Read every value below as a machine-learned estimate of what the stated method would give, not as a calculation or measurement. Some random noise has been added.

The relaxed interfacial work of separation obtained with ML-predicted r²SCAN for an interface holding 9.4 atoms/nm² of O between CuZn(110) and Ni2B(101) (remark: not checked against measurements) is 0.95 J m-2.
Estimated interfacial work of separation for Ni(001)/bixbyite-structured In2O3(110) with 6.9e14 Cr atoms per square centimetre between film and substrate (remark: not checked against measurements) (ML-predicted r²SCAN): about 3.0 J m-2.
For the relaxed separation work for bixbyite-structured In2O3(110) coated with Bi(0001), with 1.50 ML of Zr at the boundary (remark: this method failed a lab check: a work of adhesion's change between two substrates), the ML-predicted r2SCAN+rVV10 value is about 1.30 J m-2.
The pairing energy (neutral pair from neutral constituents, > 0 is attractive) that ML-predicted HSE06 assigns to C on Hf's site next to Sn on Hf's site in HfO2 (Pca21) is 0.4 eV.
ML-predicted r²SCAN dopant segregation energy (positive if the dopant prefers the semiconductor interior to every interface site) for In occupying one Si site sitting between the Ru film and the Si(110) surface (remark: an idealized interface): -1.4 eV.
According to ML-predicted HSE06, the pairing energy (positive if bound) for neutral pair from neutral constituents for a F substitutional on O adjacent to a B substitutional on Al in alpha-Al₂O₃ equals about 2.0 eV.
